A fitted model's guesses for materials that may not exist:

## tetragonal PdGd2BaO5(101) (P4/mbm), from the bulk band edges
ML-HSE results
IP: 5.01 eV

## monoclinic SnCaTe2(101) (Pm), from the bulk band edges
ML-HSE results
IP: 4.34 eV

## K2GeSe4 (C2/m), (001) surface, from the bulk band edges
ML-HSE results
IP: 5.30 eV

## Cs3BS3 (R-3c), (10-14) surface, from the bulk band edges
ML-r2SCAN+rVV10 results
IP: 3.60 eV

## orthorhombic ZnTe(100) (Pbca), from the bulk band edges
ML-r²SCAN results
IP: 5.39 eV

## Eu2Y3IrO10 (P212121), (001) surface, from the bulk band edges
ML-r²SCAN results
IP: 4.42 eV

## rhombohedral BaZr4As6O24(01-12) (R-3), from the bulk band edges
ML-HSE results
IP: 8.87 eV

## orthorhombic Tb2CaS4(112) (Pnma), from the bulk band edges
ML-r2SCAN+rVV10 results
remark: 4f levels left out
IP: 5.84 eV